ML estimates for materials that may not exist (not simulated directly).

Within ML-r2SCAN, a neutral Hf vacancy in HfMo2 in Fd-3m (Hf-rich) is found to have a formation energy of 4.91 eV.